All values below are estimates from a machine-learned model of what the named method would give, not calculations or measurements. Some random noise has been added.

For Co substituting for Ga as a nearest neighbour of the Pt interstitial in GaSb, the surrogate HSE06 neutral complex binding energy is 1.43 eV.
Surrogate r2SCAN predicts the segregation energy (minimum dopant energy over interface sites minus its energy within the semiconductor) for a single Sb atom replacing Si in the interfacial region of ReSi/SiGe(001) (remark: an idealized interface) to be -1.0 eV.
The short answer is that the surrogate r2SCAN solute segregation energy (energy with the dopant at its preferred interface site less that with it in the semiconductor) for the Mo3Si (A15)/Si(110) heterointerface hosting interstitial H (remark: an idealized interface) is -1.27 eV.
The predicted relaxed adhesion energy (work per area to split the interface, minimized over which surface keeps the impurity) for Sn(100) deposited over 0.21 ML of N on PtSi(111) (MnP structure) (remark: not checked against measurements), using surrogate r2SCAN, is 1.3 J/m².
This section concerns the RuAl(110)/baddeleyite-type ZrO2(111) interface after the addition of N at a coverage of 0.62 ML (remark: not checked against measurements), whose relaxed work of separation in surrogate r2SCAN is about 0.6 J/m².
Checked the surrogate r2SCAN solute segregation energy (energy with the dopant at its preferred interface site less that with it in the semiconductor) for substitutional Ga sitting between the ZrSi (FeB type) film and the Ge(111) surface (remark: an idealized interface) and got about -0.6 eV.
At the surrogate r2SCAN+rVV10 level, the work of separation (relaxed, with the impurity staying on whichever surface gives the lower energy) for the Sr(111)/TaN-ended Ta2N(-12-11) (ε-Fe2N structure) interface after the addition of O at an areal density of 12.7 nm^-2 (remark: this method has passed no lab check, and failed one on pairs that react) is 1.64 J/m².
As for the interface between TiN(001) and Si-ended V3Si(111) (A15 structure) containing an amount of Cl equivalent to 0.19 ML (remark: not checked against measurements), the relaxed interfacial work of separation with surrogate r2SCAN comes out at 0.0 J/m².
The segregation energy (best interface site versus semiconductor bulk, negative values favour pile-up) obtained with surrogate r2SCAN for interstitial Pt at the buried interface of TaGe2 (CrSi2 type)-covered Si(001) (remark: an idealized interface) is -2.28 eV.
System: the As vacancy directly beside substitutional Ca on the Al site in AlAs; functional: surrogate HSE06; neutral binding energy (referenced to the two isolated neutral defects, positive if pairing is favoured): 3.3 eV.
The relaxed separation work (lower of the values for leaving the impurity on the film or on the substrate) that surrogate r2SCAN assigns to the Cu(111)-on-Al-ended Nb2AlC(0001) (211 MAX structure) interface carrying O at 10.7 atoms per nm² (remark: not checked against measurements) is 0.83 J/m².
The entry for substitutional P on the Ge site sitting between the PtGa2 film and the Ge(111) surface (remark: an idealized interface) records the surrogate r2SCAN best-site segregation energy (interface minus semiconductor interior) as -1.4 eV.
The value we adopt for the surrogate r2SCAN film-substrate work of separation (including relaxation, with the impurity remaining on the surface where it is more stable) of a layer of TiN(001) on a substrate of TiSi-ended Mn5Si3-type Ti5Si3(0001) with O impurities at 1.3e15 cm⁻² sandwiched between them (remark: not checked against measurements) is about 0.5 J/m2.
Entry for the CuPd(110)/Hf-ended orthorhombic perovskite-type SrHfO3(101) stack with 7.5 atoms/nm² of C between the layers (remark: not checked against measurements): surrogate r2SCAN relaxed separation work (lower of the values for leaving the impurity on the film or on the substrate) = 0.5 J/m2.
Property: pair binding energy; system: Ru substituting for Hf adjacent to an extra Li atom between lattice sites in HfO2 (P21/c) (remark: all defects neutral); surrogate HSE06 value: 5.11 eV.
